ML-r²SCAN gives monoclinic B2 Na2 Nd2 O7 (space group P2_1/c, monoclinic) an average electron effective mass of 0.8 mₑ.